Estimates, from a fitted model

Columns: ML-estimated θ_D [K]; ML-estimated ΔH_f [eV/atom]
NiMnVSi = 432, -0.43
Er2Zr2O7 = 515, -3.84
Ba3Mg6BeSiP8 = 365, -0.94
GeBi4O7 = 256, -1.36
W0.01Mo0.99Se2 = 251, -0.80
MnClPd2 (space group #225) = 231, -0.65
BaCd0.96Mg0.04Ge (space group #194) = 211, -0.51
BaAg2SnS2O2 = 212, -1.28